Estimated by a model fitted to DFT

rutile GeO2 (P42/mnm), W on Ge's site next to interstitial F by ML-predicted HSE -> binding energy Eb (positive if bound) for Fermi level at the valence band maximum -0.2 eV
bixbyite indium sesquioxide (Ia-3, No. 206), sulfur-vacancy pair (S_O–Vac_In) by surrogate HSE -> binding energy Eb (positive if bound) for (S_O–Vac_In)[5+] formed from S_O[4+] + Vac_In[+] 6.71 eV
cubic Y2O3 (Ia-3), N on O's site next to N on O's site by ML-HSE -> binding energy Eb (positive if bound) for (N_O–N_O)[0] formed from N_O[0] + N_O[0] 0.96 eV
m-zirconium oxide, phosphorus-fluorine pair (P_O–F_i) by ML-HSE -> binding energy Eb (positive if bound) for (P_O–F_i)[5+] formed from P_O[5+] + F_i[0] 2.11 eV
HfZrO4 (hafnium zirconate) (Pc, No. 7), strontium-hafnium pair (Sr_Zr–Hf_i), an ordered alloy by ML-HSE -> binding energy Eb (positive if bound) for neutral defects 7.72 eV
beta-Ga2O3 (C2/m), Fe on Ga's site next to interstitial N by ML-estimated HSE -> binding energy Eb (positive if bound) for (Fe_Ga–N_i)[3+] formed from Fe_Ga[+] + N_i[2+] -0.49 eV
wurtzite GaN (P63mc), interstitial Cu next to interstitial F by ML-predicted HSE -> binding energy Eb (positive if bound) for (Cu_i–F_i)[+] formed from Cu_i[+] + F_i[0] 1.19 eV
cubic scandium(III) oxide (Ia-3, No. 206), manganese-hydrogen pair (Mn_Sc–H_i) by estimated HSE -> binding energy Eb (positive if bound) for Fermi level in the middle of the gap 0.6 eV
GaSb (F-43m), Pt migration by the interstitial mechanism, zinc-blende, charge 0 by surrogate HSE -> migration barrier 0.51 eV
wurtzite AlN (P63mc), Mn on Al's site next to a vacancy of N by ML-HSE (remark: shallow levels aren't counted) -> trap level Et − Ev (+/0) 1.74 eV
diamond-cubic germanium, silicon-manganese pair (Si_Ge–Mn_i) by surrogate HSE -> binding energy Eb (positive if bound) for (Si_Ge–Mn_i)[0] formed from Si_Ge[0] + Mn_i[0] 0.13 eV
C (Fd-3m), B on C's site next to a vacancy of C by surrogate HSE (remark: shallow levels aren't counted) -> trap level Et − Ev (-/2-) 3.28 eV
cubic BAs (F-43m), Lu on B's site next to interstitial F by ML-predicted HSE (remark: shallow levels aren't counted) -> trap level Et − Ev (+/-) 0.46 eV
Si2N2O (disilicon dinitride oxide) (Cmc21, No. 36), boron-potassium pair (B_Si–K_i) by estimated HSE -> binding energy Eb (positive if bound) for (B_Si–K_i)[+] formed from B_Si[0] + K_i[+] 0.67 eV
zinc-blende InP (F-43m), Ga on P's site next to a vacancy of P by ML-estimated HSE (remark: shallow levels aren't counted) -> trap level Et − Ev (0/-) 0.91 eV
3C-SiC (F-43m), Cl on C's site next to interstitial Na by ML-estimated HSE -> binding energy Eb (positive if bound) for (Cl_C–Na_i)[3+] formed from Cl_C[2+] + Na_i[+] -0.7 eV